At the ML-HSE level, IrMnSe4 [P2/m] shows a predicted band gap of 0.00 eV.
According to ML-HSE, Ca2GaGeSb [P21/m] has a predicted band gap of 0.05 eV.
According to ML-HSE, ScGaGeMoO8 [P21212] has a predicted band gap of 3.70 eV.
According to ML-HSE, GaZnK2F7 [P2/c] has a predicted band gap of 7.02 eV.
At the ML-G0W0 with spin-orbit coupling level, ScY3Ca8RbK3Te16 [P2] shows a predicted band gap of 2.40 eV.
According to ML-HSE, Ba2V3AsF24 [R3m] has a predicted band gap of 5.03 eV.
According to ML-HSE, Bi2Hg2ZnSrS3O4 [I-42m] has a predicted band gap of 1.57 eV.
At the ML-HSE level, Cd11Si2Te11 [Pmm2] shows a predicted band gap of 0.92 eV.
At the ML-HSE level, BaCa2MoN4 [Pmn21] shows a predicted band gap of 3.42 eV.
At the ML-HSE level, RhNiCo3Se4S4 [P6_3mc] shows a predicted band gap of 0.00 eV.
According to ML-HSE, RbAlP2S7 [C2] has a predicted band gap of 3.46 eV.
According to an ML model of an optimally tuned hybrid with spin-orbit coupling, Cs4KTiWO3F9 [Pm] has a predicted band gap of 7.76 eV.
According to ML-HSE, Cs4Ti2TaAs4 [Pm] has a predicted band gap of 0.19 eV.
At the ML-HSE level, Ni2V2O7 [C2/m] shows a predicted band gap of 3.33 eV.
According to ML-HSE, Y16C7NS8 [P-1] has a predicted band gap of 0.00 eV.
According to ML-HSEsol, FeSr3O4 [Pna2_1] has a predicted band gap of 2.94 eV.